Estimated by a model fitted to DFT

Within ML-predicted r2SCAN+rVV10, Heusler Co<sub>2</sub>MnGe(100)/cubic SrF<sub>2</sub>(110) (remark: this method failed a lab check: work of separation) is found to have a work of separation of 0.74 J/m².
Within ML-predicted r2SCAN+rVV10, hexagonal Zr<sub>5</sub>Ge<sub>3</sub>(10-10)/L12 NbRh<sub>3</sub>(110) is found to have a work of separation of 4.82 J/m².
rock-salt PaN(111)/fluorite-type PtIn<sub>2</sub>(111) was studied in ML-predicted r2SCAN+rVV10, where its work of separation equals 2.54 J/m².
TiSi<sub>2</sub>(010) (Fddd)/cubic CdS(110) was studied in ML-predicted r2SCAN+rVV10 (remark: this method failed a lab check: work of separation), where its work of separation equals 1.16 J/m².
cubic ScSe(100)/orthorhombic TiSi(110) was studied in ML-predicted r2SCAN+rVV10, where its work of separation equals 1.36 J/m².
Within ML-predicted r2SCAN+rVV10, P63/mmc Os(0001) on Pm-3m LaB6(111) is found to have a work of separation of 3.42 J/m².
fcc Cu(111)/tetragonal AgAlSe<sub>2</sub>(101) was studied in ML-predicted r2SCAN+rVV10 (remark: this method failed a lab check: work of separation), where its work of separation equals 1.38 J/m².
CrB-type NiB(010)/hexagonal InGaO<sub>3</sub>(0001) was studied in ML-predicted r2SCAN+rVV10 (remark: this method failed a lab check: work of separation), where its work of separation equals 0.89 J/m².
D03 LaMg<sub>3</sub>(111)/bcc W(111) was studied in ML-predicted r2SCAN+rVV10, where its work of separation equals 3.31 J/m².
Within ML-predicted r2SCAN+rVV10, Pm-3m MgAu(110) on P63/mmc V2AlC(0001) is found to have a work of separation of 3.23 J/m².
Im-3m Ta(110) on C2/m Zn2V2O7(110) was studied in ML-predicted r2SCAN+rVV10 (remark: this method failed a lab check: work of separation), where its work of separation equals 3.13 J/m².
Within ML-predicted r2SCAN+rVV10, a cubic ZnAl2S4(111)/cubic Rb2PtCl6(111) junction is found to have a work of separation of 0.72 J/m².
Within ML-predicted r2SCAN+rVV10, P63/mmc Mg(0001) on Fm-3m NbN(100) is found to have a work of separation of 1.36 J/m².
Within ML-predicted r2SCAN+rVV10, orthorhombic Ag<sub>2</sub>GeS<sub>3</sub>(010)/orthorhombic BaAu<sub>2</sub>P<sub>4</sub>(011) is found to have a work of separation of 0.99 J/m².
Within ML-predicted r2SCAN+rVV10, cubic Ir(100)/trigonal AgScSe<sub>2</sub>(10-12) (remark: this method failed a lab check: work of separation) is found to have a work of separation of 2.35 J/m².
P63/mmc Mo2GaC(0001) on I4/mcm Ir3Si(101) was studied in ML-predicted r2SCAN+rVV10, where its work of separation equals 5.89 J/m².
Within ML-predicted r2SCAN+rVV10, cubic Nb<sub>3</sub>Sn(100)/scheelite-type SrZnF<sub>4</sub>(001) (remark: this method failed a lab check: work of separation) is found to have a work of separation of 1.31 J/m².
cubic Fe(100)/half-Heusler YNiSb(110) was studied in ML-predicted r2SCAN+rVV10 (remark: this method failed a lab check: work of separation), where its work of separation equals 2.6 J/m².
Pt(111) bonded to Ni<sub>2</sub>B(112) (CuAl2 type) was studied in ML-predicted r2SCAN+rVV10 (remark: this method has passed no lab check, and failed one on pairs that react), where its work of separation equals 4.08 J/m².
cubic YB<sub>12</sub>(111)/cubic Co<sub>2</sub>MnGa(111) was studied in ML-predicted r2SCAN+rVV10, where its work of separation equals 5.18 J/m².
Within ML-predicted r2SCAN+rVV10, orthorhombic PtSi(100)/L10 NbIr(101) is found to have a work of separation of 3.73 J/m².
CsCl-type TmTl(110)/rhombohedral MnTiO<sub>3</sub>(0001) was studied in ML-predicted r2SCAN+rVV10 (remark: this method failed a lab check: work of separation), where its work of separation equals 2.03 J/m².
Within ML-predicted r2SCAN+rVV10, tetragonal CuGaS<sub>2</sub>(103)/tetragonal SnO<sub>2</sub>(100) is found to have a work of separation of 0.63 J/m².
P-62m Pd2Ge(10-10) on Pnma LaAsTe(101) was studied in ML-predicted r2SCAN+rVV10 (remark: this method failed a lab check: work of separation), where its work of separation equals 1.32 J/m².